HfCr2O8 in C2/m, evaluated at temperature T = 300 K | ML-r²SCAN+rVV10 | phonon thermal conductivity: 1.7 W m⁻¹ K⁻¹
ScIn3N4 in Cm | ML-r2SCAN | k²_max (thickness-shear mode): 8 %
ScMnO4 in P-1 | ML-r2SCAN | net spin moment: 0.00 Bohr magnetons per atom
film of D8m W5Si3(110) on cubic BP(110) | ML-r²SCAN+rVV10 with HSE06 band edges (remark: this method failed a lab check) | p-type SBH: 0.8 eV
RbLi6NbO6 in R-3m | ML-r²SCAN shifted to the HSE06 gap | long-wavelength refractive index: 1.8
Rb2K3InO4 in Pnnm | ML-HSE06 | below-bandgap Fresnel reflectance: 0.064
Zr2RhN in R-3m | ML-r2SCAN | single-crystal elastic constant C13: 132 GPa
YAsO3 in Pna21 | ML-r²SCAN+U | vibrational Helmholtz free energy at 1000 K: -245 meV per atom
MnCoIrSn in F-43m | ML-r2SCAN | resistivity–mean free path product (ρλ): 15 ×10⁻¹⁶ Ω m²
TlTaS3 in Pnma, W on Ta's site | ML-HSE06 (remark: further charges may be stable) | (0/+) donor level below the conduction band: 0.4 eV
TlRa2PrCu2O7 in P4/mmm | ML-r2SCAN | m_n* parallel to the (001) plane: 0.6 mₑ
TlBr5 in Cm | ML-r²SCAN+rVV10 shifted to the HSE06 gap | linear absorption coefficient (direct transitions, 589 nm): 0 per μm
Cu2CrV3O8 in R-3, evaluated at temperature T = 300 K | ML-r²SCAN+U | median lifetime of the phonons responsible for heat conduction: 6 ps
Al23B50 in P-1 | ML-r2SCAN | dielectric loss factor ε″ at 633 nm wavelength: 10
SrCu2F6 in C2/m, (010) surface plane, from the bulk band edges | ML-HSE06 | CBM depth below vacuum: 3.9 eV
NaSrSbSe3 in P1 | ML-r2SCAN | largest longitudinal piezoelectric modulus d: 12 pC/N